These calculated values have been blurred a little, so none is exact.

The entry for In replacing Ge or Si at the interface between Si0.5Ge0.5 and the Si(111) substrate (1.95×10¹⁴ per cm²) (remark: the alloy is an ordered stand-in) records the approximate r²SCAN energy to move the dopant from the silicon interior to the Si0.5Ge0.5 interior as -0.3 eV.
With approximate r²SCAN+rVV10 with HSE06 band edges, the valence band lineup (ZnPS3 measured from antimonene) for the 2D heterostructure antimonene/ZnPS3 (remark: this method failed a lab check: barrier for holes) is about -1.58 eV.
If approximate r²SCAN is used for Cl as an interstitial at the interface of Si0.5Ge0.5 on Ge(001) (0.78×10¹⁴ per cm²) (remark: the alloy is an ordered stand-in), the resulting bulk-to-interface segregation energy ΔE_seg (Si0.5Ge0.5 bulk reference) is 0.15 eV.
With approximate HSE, the E(1-/2-) - E_VBM for a titanium–fluorine defect pair (Ti_Hf–F_i) in baddeleyite-type HfO2 (remark: Ti_Hf–F_i can rearrange into a lower defect) is 3.85 eV.
The approximate HSE prediction for the E(0/2-) - E_VBM of La on Hf's site next to Y on Hf's site in HfZrO4 (Pc, an ordered alloy) is about 1.32 eV.
Turning to diffusion of interstitial argon in Ge (Fd-3m, diamond-cubic, neutral), the approximate HSE migration barrier in all three dimensions amounts to about 2.02 eV.
In this work, the migration barrier along [0 0 1] for Fe migration by the interstitial mechanism in HfO2 (Pca21, polar orthorhombic, charge 0, unpaired electrons: 2) at the approximate HSE level is about 1.11 eV.
For As2Te3 (201) [C2/m] on Cu2CdGeTe4 (001) [I-42m], the approximate r²SCAN+rVV10 with HSE06 band edges conduction band lineup (As2Te3 measured from Cu2CdGeTe4) is -0.5 eV.
For a sulfur–tin defect pair (S_O–Sn_Hf) in monoclinic HfO2 (remark: a level of S_O–Sn_Hf may be missing), the E(0/2-) - E_VBM at the approximate HSE level of theory is 4.71 eV.
In the case of C on O's site next to Lu on Hf's site in monoclinic HfO2 (P21/c), the metastable E(2+/1+) - E_VBM from approximate HSE is 3.34 eV.
Note that the approximate HSE06 with spin–orbit coupling E_seg (bulk → site) for Ga_Si at the a-Ti0.50(Si,Ge)0.50/Si0.5Ge0.5 contact (sample 13, plane 3, site 1, neighbours: 1 Ge, 3 Si) is -0.09 eV.
